# A fitted model's guesses for possibly hypothetical materials

BaSr3Ga4Sn19 [R3] by ML-r2SCAN+rVV10 → rigidity modulus 17.2 GPa
Ti$_{7}$GeV$_{16}$O$_{56}$ [#148], temperature: 300 by ML-r2SCAN → mean κ$_{lat}$ at room temperature with no phonon–isotope scattering (r2SCAN phonon BTE) 1.72 W/mK
Sn$_{5}$H$_{5}$Se$_{3}$S$_{2}$I$_{5}$ [#40] by ML-r2SCAN+rVV10 → effective mass (holes) 0.97 mₑ
Si$_{3}$Ge covered by a-B$_{0.6}$Hf$_{0.4}$O$_{1.7}$ by ML-r2SCAN with hybrid band edges (remark: a learned potential made the glass; this method failed a lab check) → conduction band discontinuity (B$_{0.6}$Hf$_{0.4}$O$_{1.7}$ relative to Si$_{3}$Ge) 2.48 eV
Ag$_{3}$Sb/SiGe(001) by ML-r2SCAN with HSE06 band edges (remark: this method failed a lab check) → n-type barrier height 0.76 eV
Al0.9375Ga0.0625As0.5P0.5/AlAs0.3125P0.6875 on InAs0.875P0.125(001) by ML-HSE06+SOC (remark: this method failed a lab check) → conduction-band edge of AlAs$_{0.3125}$P$_{0.6875}$ above that of Al$_{0.9375}$Ga$_{0.0625}$As$_{0.5}$P$_{0.5}$ -0.05 eV
CaGe$_{2}$Se$_{2}$S$_{2}$(111) [#216], from the bulk band edges by ML-r2SCAN+rVV10 → VBM depth below vacuum 5.23 eV
magnesium indium selenide (MgIn$_{2}$Se$_{4}$) [#166] by ML-r2SCAN+rVV10 → electron band mass 0.141 mₑ
PdSbSe [#31] by ML-HSE06 → estimated bandgap energy 0.00 eV
YBiOSe$_{2}$ [#129] by ML-r2SCAN → rigidity modulus 26.0 GPa
molybdenum sulfide (Mo$_{15}$S$_{19}$) [#176] by ML-rev-vdW-DF2 → estimated bandgap energy 0.00 eV
film of rhombohedral Bi$_{2}$Te$_{3}$(0001) on cubic CdTe(111)B by ML-r2SCAN+rVV10 with HSE06 band edges → valence-band edge of Bi$_{2}$Te$_{3}$ above that of CdTe -0.59 eV
LaPt$_{5}$/ZnTe(001) by ML-r2SCAN with HSE06 band edges (remark: this method failed a lab check) → n-type barrier height 1.25 eV
Ti-Al-Cr-Ga compound TiAl$_{5}$Cr$_{13}$Ga$_{4}$ [#5] by ML-r2SCAN → intraband plasma frequency 1.52 eV
Nd3AgSiS7 [P63], S migration by the interstitial mechanism, path: the easiest by ML-r2SCAN+rVV10 on a learned potential's paths → migration energy barrier 0.34 eV
lithium calcium phosphide (LiCaP) [#194], (11-20) surface plane, from the bulk band edges by ML-r2SCAN → VBM depth below vacuum 3.71 eV
Fm-3m NaCl(110) on R-3m RbHoSe2(0001) by ML-r2SCAN+rVV10 with HSE06 band edges (remark: 4f levels left out) → valence-band edge of NaCl above that of RbHoSe$_{2}$ -4.57 eV
La7Hf5Fe2O23 [P2] by ML-r2SCAN → formation energy per atom -3.54 eV/atom
hexagonal Be(0001)/hexagonal Nb$_{3}$S$_{4}$(10-10) by ML-r2SCAN+rVV10 (remark: this method failed a lab check) → work of separation per unit area 1.54 J/m²
In0.4375Al0.5625As/In0.6875Ga0.3125P on InP(001) by ML-HSE06+SOC (remark: this method failed a lab check) → conduction-band edge of In$_{0.6875}$Ga$_{0.3125}$P above that of In$_{0.4375}$Al$_{0.5625}$As -0.23 eV
amorphous Mg$_{0.39}$Ga$_{0.33}$Sc$_{0.28}$O$_{0.666}$N$_{0.426}$ by ML-r2SCAN (remark: a learned potential made the glass) → formation energy -2.08 eV/atom
sodium calcium titanium nitride (NaCa$_{3}$Ti$_{4}$N$_{8}$) [#166] by ML-PBEsol → bulk resistivity at room temperature 72 μΩ-cm
amorphous Si28Te62Se10 by ML-r2SCAN+D3 (remark: a learned potential made the glass) → formation energy -0.03 eV/atom
crystalline Mo$_{3}$HfN$_{4}$ electrode on a-ZrO$_{2}$, with 2 interfacial O atoms per nm² by ML-r2SCAN (remark: a learned potential made the glass; this method failed a lab check) → metal gate effective work function 4.18 eV
gallium aluminum antimonide (Ga$_{2}$AlSb$_{3}$) [#119], oxygen replacing antimony by ML-r2SCAN+rVV10 with HSE06 band edges (remark: further charges may be stable) → (+1/0) level relative to the valence band maximum 0.32 eV
Cs$_{3}$LaSb$_{2}$O$_{6}$ [#164] by ML-r2SCAN+rVV10 → K$_{0}$ 41.9 GPa
nickel orthosilicate olivine, oxygen self-interstitial by ML-r2SCAN with HSE06 band edges (remark: further charges may be stable) → (+1/0) level relative to the valence band maximum 0.87 eV
CrPaGe2O8 [I-4m2] by ML-r2SCAN+U → electron band mass 5.3 mₑ
NiFeP4O12 [Cmmm], at 300 K by ML-r2SCAN+U → isotopically pure lattice thermal conductivity 3.14 W/mK
gadolinium sulfide (Gd$_{10}$S$_{19}$) [#86] by ML-r2SCAN → effective mass (holes) 1.53 mₑ
film of rhombohedral TlErS$_{2}$(0001) on hexagonal BN(0001) by ML-r2SCAN+rVV10 with HSE06 band edges (remark: 4f levels left out) → valence-band edge of TlErS$_{2}$ above that of BN 2.76 eV
Mn-Pd-Ga compound MnPdGa$_{2}$ [#123] by ML-r2SCAN → formation energy per atom -0.39 eV/atom